Estimated by a model fitted to DFT

compound; case; functional; migration barrier [eV]
diamond-cubic silicon; diffusion of the Nb_Si-V_Si complex, q=0; estimated r2SCAN; 2.13